Compound; Space group; Case; Functional; Remark; Result
Ca5MgZn6; Immm; -; ML-DFT (r2SCAN); -; modulus of rigidity 23.1 GPa
NaAl2Ge2; P63/mmc; (10-10) surface; ML-DFT (r2SCAN); -; work function 3.44 eV
Ca-terminated CaTiO3(010) (orthorhombic perovskite structure) with a Rh(001) overlayer; -; -; ML-r2SCAN+rVV10 with HSE06 band edges; -; Schottky barrier to the conduction band 1.25 eV
InAl6Mg9Y2; Pmn2_1; -; ML-DFT (PBEsol); -; compression modulus 54 GPa
WMoGd12O24; R-3; one gadolinium and one molybdenum atom with their lattice sites swapped, charge: 0; ML-DFT (r2SCAN); -; formation energy of a close antisite pair 1.44 eV
Au3RbSe2; P-3m1; -; ML-DFT (r2SCAN); -; high-frequency relative permittivity 6.32
AlAu2Sr2; C2/m; -; ML-DFT (r2SCAN); -; compression modulus 45.6 GPa
a-Ge23Te59Se5S13; -; -; ML-r2SCAN with HSE06's shift; "a learned potential made the glass; this method failed a lab check"; estimated optical band gap (Tauc) 0.74 eV
BeMgSi2P4; I-4; Ru(Si); an ML model of the study of a defect (r2SCAN, against HSE06's band edges); further charges may be stable; defect formation energy E_f (EF at midgap, most favorable chemical potentials) 2.66 eV
Bi5Nb3O16; P2; (110) surface; ML-DFT (r2SCAN); -; surface energy σ 0.76 J/m^2
GaN(11−20) (wurtzite structure) with a La(001) overlayer; -; -; ML-r2SCAN+rVV10; this method failed a lab check; ideal work of separation 2.50 J/m^2
SnHf3Ba8Te16; P2_1/c; (10-1) surface plane, from the bulk band edges; ML-r2SCAN+rVV10; -; VBM depth below vacuum 4.31 eV
In5Rb9As8; Ccce; -; ML-hybrid DFT (HSE06); -; estimated E_gap 1.13 eV
Al3InO6; R-3; Fe(Al); ML-r2SCAN with HSE06 band edges; further charges may be stable; trap level Et − Ev (−/0) 4.28 eV
InScYPrO6; Cc; at T = 300 K; ML-DFT (r2SCAN); -; phonon thermal conductivity of the isotopically pure crystal 3.4 W/(m K)
CsSn2O6H3; Pnma; -; ML-r2SCAN+rVV10; -; estimated E_gap 3.41 eV
W2B contact on Ga2AsP(110); -; -; ML-DFT (r2SCAN); -; interfacial energy 1.91 J/m^2
F-43m ZnSe(110)/Pm-3m K3OI(110) junction, fit 2; -; -; ML-r2SCAN+rVV10 with HSE06 band edges; -; valence band step from K3OI to ZnSe -2.08 eV
ErAu on ZnO(0001); -; -; ML-DFT (r2SCAN); -; interfacial energy -4.26 J/m^2
Ca4Si2O7(OH)2·H2O; Imm2; -; ML-DFT (r2SCAN); without LO-TO splitting; maximum zone-center phonon frequency (no LO-TO splitting) 3676 cm-1
Mg2La contact on AlN(0001); -; -; ML-DFT (r2SCAN); -; interfacial energy 1.31 J/m^2
a-Al2O3–crystalline Mo3AlC4 interface; -; -; ML-DFT (r2SCAN); "a learned potential made the glass; this method failed a lab check"; gate electrode EWF 3.92 eV
Pmc2_1 ScAlN2(110) [wurtzite (10-10)]/Ibam Ba2ZnBi2(110) junction; -; -; ML-r2SCAN+rVV10 with HSE06 band edges; -; valence band step from Ba2ZnBi2 to ScAlN2 -2.63 eV
Zn3BeO4; I-42m; -; ML-r2SCAN, quasi-harmonic to first order; -; r²SCAN orientation-averaged coefficient of linear thermal expansion at 300 K 5.1 10⁻⁶/K